Within ML-r2SCAN shifted to the HSE06 gap+SOC, tetragonal Mo4W4Se9S4O3 in P-4m2, tetragonal is found to have an estimated onset above band gap of 0.591 eV.
Within ML-r2SCAN, tetragonal Mg4LiAg3 in P4/mmm, tetragonal (remark: probably metallic, and in good metals electrons carry most of the heat) is found to have a minimum lattice thermal conductivity of 0.759 W/(m K).
Within ML-r2SCAN, orthorhombic Sc2Cu4Ag2Pt2O9 in Pmm2, orthorhombic is found to have a rms Fermi velocity of 3.76 ×10⁵ m/s.
Within ML-r2SCAN, monoclinic KCuVO4 in C2/c, monoclinic (at 300 K) is found to have a frequency below which heat is carried (50%) of 60.8 cm-1.